These calculated values have been blurred a little, so none is exact

approximate HSE06 gives the 1NN complex of Ba on the Hf sublattice with one F atom in place of a host O atom in m-HfO2 (remark: the host may rearrange around Ba_Hf–F_O(+2); a lower state of Ba_Hf–F_O(+2) may be missing; the host may rearrange around Ba_Hf(+1); a lower state of Ba_Hf(+1) may be missing) a defect-pair binding energy for Ba_Hf(+1) + F_O(+1) → Ba_Hf–F_O(+2) of 0.38 eV.